Estimates from a network trained on simulations for known or invented materials (not simulated directly)

- tetragonal RbTc₄O₈(130) surface (I4/m): ML-DFT (r2SCAN) work function φ 4.22 eV
- cubic BaBi₂O₄ (Pa-3): ML-hybrid DFT (HSE06) predicted electronic band gap 3.80 eV
- CsTi24O6N21 (Cm): ML-r²SCAN, from the Fermi surface average unscreened plasma frequency 2.81 eV
- GeZr4N6 (Cmcm), neutral N vacancy, N-rich: ML-DFT (r2SCAN) ΔE_f 2.09 eV
- a-(SiO₂)₀.₈₁(Al₂O₃)₀.₁₆₇(Ta₂O₅)₀.₀₂₄: ML-DFT (r2SCAN) (remark: a learned potential made the glass) per-atom formation energy -2.95 eV per atom
- trigonal NiTi₃S₆ (P31m): ML-DFT (r2SCAN) predicted electronic band gap 0.00 eV
- a-Hf₀.₄₅Sc₀.₃₁Ca₀.₁₉Zr₀.₀₅O₁.₃₃N₀.₂₁₇: ML-r²SCAN with HSE06's shift (remark: a learned potential made the glass; this method failed a lab check) predicted optical band gap E_g from the Tauc plot 4.09 eV
- FrKC4 (I41/amd): ML-DFT (r2SCAN) predicted electronic band gap 1.11 eV
- hexagonal Zr₅B₄ (P-6m2): ML-DFT (r2SCAN) bulk elastic modulus 148 GPa
- rhombohedral NaErO₂ (R-3m), H interstitial, defect formation energy minimized over growth conditions: ML-r²SCAN with HSE06 band edges (remark: further charges may be stable) formation energy with the Fermi level at midgap 1.40 eV
- KNb0.75Sb0.25O3/Ba0.5Ca0.5Sn0.75Ti0.25O3 on SrTiO3(001): an ML model of a dielectric-dependent hybrid+SOC (remark: this method failed a lab check) VBM of the first layer relative to the second layer 0.10 eV
- orthorhombic CoTiO₃(OH) (Pmc2₁): ML-hybrid DFT (HSE06) predicted electronic band gap 3.43 eV
- amorphous Al96Ti4 oxide: ML-r²SCAN with HSE06's shift (remark: a learned potential made the glass; this method failed a lab check) predicted optical band gap E_g from the Tauc plot 4.40 eV
- monoclinic KAl₂SbO₆ (C2/m): ML-DFT (r2SCAN) average electron effective mass 0.51 m₀
- YZn12 on 4H-SiC(000-1): ML-DFT (r2SCAN) interface energy 1.86 J/m²
- tetragonal Mn₄In₄CuAg₃Hg₄S₁₆(312) surface (I-4): ML-r²SCAN+rVV10 surface energy 0.60 J/m²
- Cmcm KCuO2(110) on I-42d CuAlS2(110): ML-r²SCAN+rVV10 with HSE06 band edges VBM of the film relative to the substrate -1.24 eV
- ScAu2Zn2 (I4/mmm), (105) surface: ML-DFT (r2SCAN) surface energy 1.08 J/m²
- tetragonal Ta₆In₆CuTe₂Se₂ (I-4): ML-DFT (r2SCAN) bulk elastic modulus 89 GPa
- rhombohedral Rb₃Np₃In₄Ga₂Cl₁₈ (R3): ML-r²SCAN+rVV10 predicted electronic band gap 1.90 eV
- La6Y2Lu7GaO24 (P21): ML-hybrid DFT (HSE06) ε_∞ 3.90
- Y₀.₇La₀.₃O₁.₀₉N₀.₂₇/monolayer MoTe₂ interface: ML-r²SCAN with hybrid band edges (remark: a learned potential made the glass; this method failed a lab check) conduction band offset (insulator minus the semiconductor) 2.41 eV
- monolayer PdSe2 on Au(111): ML-r²SCAN+rVV10 with HSE06 band edges (remark: this method failed a lab check) Schottky barrier height for electrons 0.87 eV
- orthorhombic Cs₂Hf₃Pd₄Cl₃F₁₉ (Amm2): ML-r²SCAN+rVV10 average electron effective mass 7.0 m₀